At the ML-HSE06 + spin-orbit coupling level, AlAs0.5Sb0.5/Hg0.3125Mg0.6875S on InP(001) (remark: this method failed a lab check) shows a VBO (AlAs<sub>0.5</sub>Sb<sub>0.5</sub> − Hg<sub>0.3125</sub>Mg<sub>0.6875</sub>S) of 1.59 eV.
According to ML-HSE06 + spin-orbit coupling, Si<sub>0.46875</sub>Ge<sub>0.53125</sub>/Si<sub>0.71875</sub>Ge<sub>0.28125</sub> (substrate: InP(001)) (remark: this method failed a lab check) has a VBO (Si<sub>0.46875</sub>Ge<sub>0.53125</sub> − Si<sub>0.71875</sub>Ge<sub>0.28125</sub>) of 0.13 eV.
According to ML-HSE06 + spin-orbit coupling, Si<sub>0.75</sub>Ge<sub>0.25</sub>/Si<sub>0.875</sub>Ge<sub>0.125</sub> (substrate: Si<sub>0.25</sub>Ge<sub>0.75</sub>(001)) (remark: this method failed a lab check) has a VBO (Si<sub>0.75</sub>Ge<sub>0.25</sub> − Si<sub>0.875</sub>Ge<sub>0.125</sub>) of 0.06 eV.
According to ML-HSE06 + spin-orbit coupling, Al<sub>0.5</sub>Ga<sub>0.5</sub>P/InP (substrate: GaAs(001)) (remark: this method failed a lab check) has a VBO (Al<sub>0.5</sub>Ga<sub>0.5</sub>P − InP) of -0.28 eV.
At the ML-HSE06 + spin-orbit coupling level, InAs0.125P0.4375Sb0.4375/In0.75Al0.125Ga0.125As on InAs(110) (remark: this method failed a lab check) shows a VBO (InAs<sub>0.125</sub>P<sub>0.4375</sub>Sb<sub>0.4375</sub> − In<sub>0.75</sub>Al<sub>0.125</sub>Ga<sub>0.125</sub>As) of 0.31 eV.
According to ML-HSE06 + spin-orbit coupling, MgSe<sub>0.1875</sub>Te<sub>0.8125</sub>/Zn<sub>0.4375</sub>Cd<sub>0.0625</sub>Mg<sub>0.5</sub>Te (substrate: CdTe(001)) (remark: this method failed a lab check) has a VBO (MgSe<sub>0.1875</sub>Te<sub>0.8125</sub> − Zn<sub>0.4375</sub>Cd<sub>0.0625</sub>Mg<sub>0.5</sub>Te) of -0.45 eV.
According to ML-HSE06 + spin-orbit coupling, Al<sub>0.875</sub>Ga<sub>0.125</sub>Sb/In<sub>0.125</sub>Al<sub>0.375</sub>Ga<sub>0.5</sub>Sb (substrate: GaSb(001)) (remark: this method failed a lab check) has a VBO (Al<sub>0.875</sub>Ga<sub>0.125</sub>Sb − In<sub>0.125</sub>Al<sub>0.375</sub>Ga<sub>0.5</sub>Sb) of -0.27 eV.
At the ML-HSE06 + spin-orbit coupling level, AlAs<sub>0.5625</sub>P<sub>0.4375</sub>/In<sub>0.125</sub>Al<sub>0.4375</sub>Ga<sub>0.4375</sub>P (substrate: Ge(110)) (remark: this method failed a lab check) shows a VBO (AlAs<sub>0.5625</sub>P<sub>0.4375</sub> − In<sub>0.125</sub>Al<sub>0.4375</sub>Ga<sub>0.4375</sub>P) of -0.09 eV.
At the ML-HSE06 + spin-orbit coupling level, Si<sub>0.75</sub>Ge<sub>0.25</sub>/Si<sub>0.6875</sub>Ge<sub>0.3125</sub> (substrate: Si(001)) (remark: this method failed a lab check) shows a VBO (Si<sub>0.75</sub>Ge<sub>0.25</sub> − Si<sub>0.6875</sub>Ge<sub>0.3125</sub>) of -0.07 eV.
At the ML-HSE06 + spin-orbit coupling level, In<sub>0.75</sub>Ga<sub>0.25</sub>As<sub>0.375</sub>P<sub>0.625</sub>/InP (substrate: GaAs(110)) (remark: this method failed a lab check) shows a VBO (In<sub>0.75</sub>Ga<sub>0.25</sub>As<sub>0.375</sub>P<sub>0.625</sub> − InP) of 0.17 eV.
According to ML-HSE06 + spin-orbit coupling, InAs<sub>0.8125</sub>P<sub>0.1875</sub>/AlSb (substrate: GaSb(001)) (remark: this method failed a lab check) has a VBO (InAs<sub>0.8125</sub>P<sub>0.1875</sub> − AlSb) of -0.24 eV.
According to ML-HSE06 + spin-orbit coupling, AlAs<sub>0.3125</sub>P<sub>0.6875</sub>/Al<sub>0.375</sub>Ga<sub>0.625</sub>As (substrate: GaAs(001)) (remark: this method failed a lab check) has a VBO (AlAs<sub>0.3125</sub>P<sub>0.6875</sub> − Al<sub>0.375</sub>Ga<sub>0.625</sub>As) of -0.59 eV.
According to ML-HSE06 + spin-orbit coupling, Zn<sub>0.125</sub>Cd<sub>0.1875</sub>Mg<sub>0.6875</sub>Te/Zn<sub>0.0625</sub>Cd<sub>0.9375</sub>Se<sub>0.125</sub>Te<sub>0.875</sub> (substrate: CdTe(110)) (remark: this method failed a lab check) has a VBO (Zn<sub>0.125</sub>Cd<sub>0.1875</sub>Mg<sub>0.6875</sub>Te − Zn<sub>0.0625</sub>Cd<sub>0.9375</sub>Se<sub>0.125</sub>Te<sub>0.875</sub>) of -0.40 eV.
At the ML-HSE06 + spin-orbit coupling level, InAs<sub>0.8125</sub>P<sub>0.1875</sub>/CdSe (substrate: InAs(001)) (remark: this method failed a lab check) shows a VBO (InAs<sub>0.8125</sub>P<sub>0.1875</sub> − CdSe) of 0.71 eV.
At the ML-HSE06 + spin-orbit coupling level, In<sub>0.5</sub>Al<sub>0.125</sub>Ga<sub>0.375</sub>As/GaAs<sub>0.6875</sub>Sb<sub>0.3125</sub> (substrate: InP(001)) (remark: this method failed a lab check) shows a VBO (In<sub>0.5</sub>Al<sub>0.125</sub>Ga<sub>0.375</sub>As − GaAs<sub>0.6875</sub>Sb<sub>0.3125</sub>) of -0.40 eV.
According to ML-HSE06 + spin-orbit coupling, Ge<sub>0.9375</sub>Sn<sub>0.0625</sub>/Ge<sub>0.96875</sub>Sn<sub>0.03125</sub> (substrate: Si<sub>0.25</sub>Ge<sub>0.75</sub>(001)) (remark: this method failed a lab check) has a VBO (Ge<sub>0.9375</sub>Sn<sub>0.0625</sub> − Ge<sub>0.96875</sub>Sn<sub>0.03125</sub>) of 0.07 eV.
At the ML-HSE06 + spin-orbit coupling level, Al<sub>0.625</sub>Ga<sub>0.375</sub>As/AlAs (substrate: InP(001)) (remark: this method failed a lab check) shows a VBO (Al<sub>0.625</sub>Ga<sub>0.375</sub>As − AlAs) of 0.23 eV.
At the ML-HSE06 + spin-orbit coupling level, GaP/Si<sub>0.03125</sub>Ge<sub>0.96875</sub> (substrate: GaP(110)) (remark: this method failed a lab check) shows a VBO (GaP − Si<sub>0.03125</sub>Ge<sub>0.96875</sub>) of -1.31 eV.
According to ML-HSE06 + spin-orbit coupling, In0.6875Al0.3125P/In0.1875Al0.8125As on In0.75Al0.25As(001) (remark: this method failed a lab check) has a VBO (In<sub>0.6875</sub>Al<sub>0.3125</sub>P − In<sub>0.1875</sub>Al<sub>0.8125</sub>As) of -0.15 eV.
According to ML-HSE06 + spin-orbit coupling, In0.5625Al0.25Ga0.1875As/In0.5Al0.0625Ga0.4375As on AlAs0.5Sb0.5(110) (remark: this method failed a lab check) has a VBO (In<sub>0.5625</sub>Al<sub>0.25</sub>Ga<sub>0.1875</sub>As − In<sub>0.5</sub>Al<sub>0.0625</sub>Ga<sub>0.4375</sub>As) of -0.10 eV.
According to ML-HSE06 + spin-orbit coupling, In0.9375Al0.0625As0.875Sb0.125/In0.25Al0.4375Ga0.3125Sb on In0.375Al0.625Sb(001) (remark: this method failed a lab check) has a VBO (In<sub>0.9375</sub>Al<sub>0.0625</sub>As<sub>0.875</sub>Sb<sub>0.125</sub> − In<sub>0.25</sub>Al<sub>0.4375</sub>Ga<sub>0.3125</sub>Sb) of -0.18 eV.
According to ML-HSE06 + spin-orbit coupling, In<sub>0.875</sub>Al<sub>0.125</sub>As<sub>0.5</sub>P<sub>0.5</sub>/In<sub>0.6875</sub>Ga<sub>0.3125</sub>As<sub>0.25</sub>P<sub>0.75</sub> (substrate: Zn<sub>0.625</sub>Cd<sub>0.375</sub>Se(001)) (remark: this method failed a lab check) has a VBO (In<sub>0.875</sub>Al<sub>0.125</sub>As<sub>0.5</sub>P<sub>0.5</sub> − In<sub>0.6875</sub>Ga<sub>0.3125</sub>As<sub>0.25</sub>P<sub>0.75</sub>) of 0.12 eV.
According to ML-HSE06 + spin-orbit coupling, GaAs<sub>0.375</sub>P<sub>0.625</sub>/Al<sub>0.3125</sub>Ga<sub>0.6875</sub>P (substrate: AlAs<sub>0.0625</sub>P<sub>0.9375</sub>(001)) (remark: this method failed a lab check) has a VBO (GaAs<sub>0.375</sub>P<sub>0.625</sub> − Al<sub>0.3125</sub>Ga<sub>0.6875</sub>P) of 0.44 eV.
According to ML-HSE06 + spin-orbit coupling, InAs<sub>0.125</sub>P<sub>0.875</sub>/ZnS<sub>0.3125</sub>Te<sub>0.6875</sub> (substrate: InP(001)) (remark: this method failed a lab check) has a VBO (InAs<sub>0.125</sub>P<sub>0.875</sub> − ZnS<sub>0.3125</sub>Te<sub>0.6875</sub>) of -0.16 eV.
At the ML-HSE06 + spin-orbit coupling level, Al<sub>0.5</sub>Ga<sub>0.5</sub>Sb/MgS<sub>0.5</sub>Se<sub>0.5</sub> (substrate: GaSb(001)) (remark: this method failed a lab check) shows a VBO (Al<sub>0.5</sub>Ga<sub>0.5</sub>Sb − MgS<sub>0.5</sub>Se<sub>0.5</sub>) of 2.29 eV.
According to ML-HSE06 + spin-orbit coupling, In0.625Al0.1875Ga0.1875As/In0.125Al0.875As0.8125Sb0.1875 on InP(001) (remark: this method failed a lab check) has a VBO (In<sub>0.625</sub>Al<sub>0.1875</sub>Ga<sub>0.1875</sub>As − In<sub>0.125</sub>Al<sub>0.875</sub>As<sub>0.8125</sub>Sb<sub>0.1875</sub>) of 0.11 eV.
At the ML-HSE06 + spin-orbit coupling level, CdSe/Hg<sub>0.5</sub>Zn<sub>0.5</sub>Se (substrate: Zn<sub>0.125</sub>Cd<sub>0.875</sub>Se(001)) (remark: this method failed a lab check) shows a VBO (CdSe − Hg<sub>0.5</sub>Zn<sub>0.5</sub>Se) of -0.30 eV.
At the ML-HSE06 + spin-orbit coupling level, Zn<sub>0.9375</sub>Mg<sub>0.0625</sub>Se/Al<sub>0.8125</sub>Ga<sub>0.1875</sub>As (substrate: GaAs(001)) (remark: this method failed a lab check) shows a VBO (Zn<sub>0.9375</sub>Mg<sub>0.0625</sub>Se − Al<sub>0.8125</sub>Ga<sub>0.1875</sub>As) of -0.59 eV.
At the ML-HSE06 + spin-orbit coupling level, In<sub>0.75</sub>Al<sub>0.25</sub>As<sub>0.8125</sub>P<sub>0.1875</sub>/Si<sub>0.53125</sub>Ge<sub>0.46875</sub> (substrate: In<sub>0.375</sub>Al<sub>0.625</sub>As(001)) (remark: this method failed a lab check) shows a VBO (In<sub>0.75</sub>Al<sub>0.25</sub>As<sub>0.8125</sub>P<sub>0.1875</sub> − Si<sub>0.53125</sub>Ge<sub>0.46875</sub>) of -0.39 eV.
According to ML-HSE06 + spin-orbit coupling, Al<sub>0.25</sub>Ga<sub>0.75</sub>As<sub>0.625</sub>P<sub>0.375</sub>/In<sub>0.5625</sub>Al<sub>0.125</sub>Ga<sub>0.3125</sub>As (substrate: GaAs(001)) (remark: this method failed a lab check) has a VBO (Al<sub>0.25</sub>Ga<sub>0.75</sub>As<sub>0.625</sub>P<sub>0.375</sub> − In<sub>0.5625</sub>Al<sub>0.125</sub>Ga<sub>0.3125</sub>As) of -0.37 eV.
At the ML-HSE06 + spin-orbit coupling level, Ge/GaAs0.9375P0.0625 on GaAs(001) (remark: this method failed a lab check) shows a VBO (Ge − GaAs<sub>0.9375</sub>P<sub>0.0625</sub>) of 0.59 eV.
At the ML-HSE06 + spin-orbit coupling level, Zn0.75Cd0.25S0.0625Te0.9375/Cd0.875Mg0.125S0.8125Te0.1875 on InAs(110) (remark: this method failed a lab check) shows a VBO (Zn<sub>0.75</sub>Cd<sub>0.25</sub>S<sub>0.0625</sub>Te<sub>0.9375</sub> − Cd<sub>0.875</sub>Mg<sub>0.125</sub>S<sub>0.8125</sub>Te<sub>0.1875</sub>) of 0.81 eV.